| compound | symmetry | theory | result |
|---|---|---|---|
| Li2PuSe2S | C2/m | ML-r2SCAN shifted to the HSE06 gap | direct absorption at 589 nm 19.7 per μm |
| Ra2NiPuO6 | #225 | ML-r²SCAN | formation energy with spin-orbit coupling -2.72 eV/atom |
| Ti2MnBr2Cl4 | C2/m | ML-r2SCAN+U+rVV10 | electron mass (along c) 8.9 m_e |
| SrPd2Si | #166 | ML-r²SCAN | interband ε2 (1 eV) 5.33 |